Estimates from a network trained on simulations for possibly hypothetical materials (not simulated directly)

[ML-r²SCAN] amorphous SiO2/HfO2 with an oxide layer of 75% Ac and 25% Be (remark: a learned potential made the glass; this method failed a lab check; the HfO2 is largely crystalline): threshold shift = -0.493 V
[ML-r²SCAN] amorphous SiO2/HfO2 with an oxide layer of 75% Pm and 25% V (remark: a learned potential made the glass; this method failed a lab check; the HfO2 is largely crystalline): threshold shift = -0.419 V
[ML-r²SCAN] amorphous SiO2/HfO2 with an oxide layer of 50% Ga and 50% Y (remark: a learned potential made the glass; this method failed a lab check; the HfO2 is largely crystalline): threshold shift = -0.173 V
[ML-r²SCAN] amorphous SiO2/HfO2 with a mixed-oxide dipole layer (75% Ac, 25% Ra) (remark: a learned potential made the glass; this method failed a lab check; the HfO2 is largely crystalline): threshold shift = -0.740 V
[ML-r²SCAN] amorphous SiO2/HfO2 with an oxide layer of 50% B and 50% Th (remark: a learned potential made the glass; this method failed a lab check; the HfO2 is largely crystalline): threshold shift = -0.330 V
[ML-r²SCAN] amorphous SiO2/HfO2 gate stack with 10.9×10¹⁴ cations/cm² in its 50% Nb–50% Tl oxide dipole layer (remark: a learned potential made the glass; this method failed a lab check; the HfO2 is largely crystalline): threshold shift = -0.640 V
[ML-r²SCAN] amorphous SiO2/HfO2 with a mixed-oxide dipole layer (75% Sn, 25% Ba) (remark: a learned potential made the glass; this method failed a lab check; the HfO2 is largely crystalline): threshold shift = -0.442 V
[ML-r²SCAN] amorphous SiO2/HfO2 with an oxide layer of 75% Ta and 25% Tl (remark: a learned potential made the glass; this method failed a lab check; the HfO2 is largely crystalline): threshold shift = -0.452 V
[ML-r²SCAN] amorphous SiO2/HfO2 with a mixed-oxide dipole layer (75% B, 25% Te) (remark: a learned potential made the glass; this method failed a lab check; the HfO2 is largely crystalline): threshold shift = -0.567 V
[ML-r²SCAN] amorphous SiO2/HfO2 with an oxide layer of 75% Nd and 25% Mg (remark: a learned potential made the glass; this method failed a lab check; the HfO2 is largely crystalline): threshold shift = -0.543 V
[ML-r²SCAN] amorphous SiO2/HfO2 with a mixed-oxide dipole layer (50% Ho, 50% Eu) (remark: a learned potential made the glass; this method failed a lab check; the HfO2 is largely crystalline): threshold shift = -0.390 V
[ML-r²SCAN] amorphous SiO2/HfO2 gate stack with 3.6×10¹⁴ cations/cm² in its 50% La–50% V oxide dipole layer (remark: a learned potential made the glass; this method failed a lab check; the HfO2 is largely crystalline): threshold shift = -0.386 V